ML-r²SCAN+U gives Ti2InB2AsW6O22 (space group P-1, no. 2) (temperature: 300 K) a tunnelling percent of conductivity of 18.0. ML-DD-r²SCANH predicts that Sc2Si2GeN6 (space group R-3c, no. 167) has an excess of the least direct gap over the band gap by DD-r2SCANH of 0.261 eV. ML-r2SCAN meta-GGA predicts that ZnCd(CN)4 (space group P42/mcm) has a strongest infrared line of 2009 cm-1. ML-r2SCAN meta-GGA gives Re6Nb3Lu2O22 (space group P21212, no. 18) a transverse sound speed of 3.30 km/s. ML-r²SCAN+rVV10 predicts that MnTe (space group P4/nmm, no. 129) has a vibrational free energy (1000 K) of -486 meV/atom. ML-r²SCAN+U gives Mn2CrSbO6 (space group P21/c) a mean phonon frequency of 357 cm-1. ML-r2SCAN meta-GGA gives ZnBi5 (space group P4/mmm, no. 123) an interband ε2 (2 eV) of 20.7. ML-r²SCAN+rVV10 gives WMoTe2Ba2 (space group P-6m2) a widest phonon gap of 28 cm-1. ML-r2SCAN meta-GGA gives NiMg2N2 (space group C2/m, no. 12) a volume of 11.6 Å³ per atom. ML-r2SCAN meta-GGA predicts that LaIn2Co9 (space group R-3m) has a log moment slope with log volume of 0.64. ML-r²SCAN+rVV10 predicts that amorphous H42C29Si19O10 at 2.254 g/cm³ (remark: a learned potential made the glass; the potential biases the coordination) has a mean coordination of 3.7. ML-r²SCAN shifted to the HSE06 gap+SOC predicts that C5H9NO2 (space group P212121) has a Abbe number of 62.6. ML-r2SCAN meta-GGA predicts that half-Heusler PbAuEr has a formation energy with spin-orbit coupling of -0.81 eV/atom. ML-r2SCAN meta-GGA predicts that CeRb2F6 (space group P-3m1, no. 164) has a density of 4.35 g/cm³. ML-r²SCAN with HSE06's shift gives a-Si0.71Y0.29O1.396N0.306 (remark: a learned potential made the glass; this method failed a lab check) a refractive index at 633 nm of 1.747. ML-r²SCAN+rVV10 shifted to the HSE06 gap predicts that Tl3La2GdO6 (space group C2/m) has a refractive index at 589 nm of 2.46. ML-r2SCAN meta-GGA predicts that Ba5CrN5 (space group C2/m) has a volume of 25.4 Å³ per atom. ML-r2SCAN meta-GGA predicts that Sc3ZrHf15C3N8 (space group P4/m, no. 83) has a magnetic moment of 0.000 μB per atom. ML-r²SCAN+U predicts that CrSrRbF6 (space group Imma, no. 74) has an electron density of states mass of 3.9 m_e. ML-r2SCAN meta-GGA gives Y12Cu5Ga (space group Immm) a predicted band gap with spin-orbit coupling of 0.00 eV. ML-r2SCAN meta-GGA predicts that Rb5Li6Al11O22 (space group C2) has a hole Frohlich coupling of 13.5. ML-r2SCAN meta-GGA predicts that UO2Cl2 (space group Pnma) has a refractive index of 1.95. ML-r²SCAN+rVV10 predicts that C8H4KNO2 (space group P1, no. 1) has a predicted gap slope with log volume of 1.15 eV. ML-r2SCAN meta-GGA predicts that HfCa2P2 (space group P-3m1) has a rms Fermi velocity of 4.23 ×10⁵ m/s. ML-r2SCAN meta-GGA gives Ru4LaB4 (space group P-3m1, no. 164) an interband ε2 (5 eV) of 10.3. ML-r2SCAN meta-GGA gives SrGeOS (space group Pnma, no. 62) an electron mass (along c) of 1.26 m_e. ML-r²SCAN+SOC predicts that Si3Ge2P2 (space group Pma2, no. 28) has a valence spin splitting coefficient α of 0.0898 eV Å. ML-r2SCAN meta-GGA gives Ba2Au4Zn3Si (space group P-4m2) a least unscreened plasma energy over polarisations of 2.50 eV. ML-r²SCAN+rVV10 gives amorphous Zr95La5 oxide (remark: a learned potential made the glass) a mean bond length of 2.155 Å. ML-r²SCAN+U predicts that CoNi5KO8 (space group Immm, no. 71) has a largest atomic moment of 1.74 μB. ML-r2SCAN meta-GGA gives Pd5CoAs (space group P4/mmm, no. 123) a spin polarisation at Fermi level of -5 %. ML-r2SCAN meta-GGA gives Y2O5Hf (space group Cmcm, no. 63) an electron polaron mass of 0.80 m_e.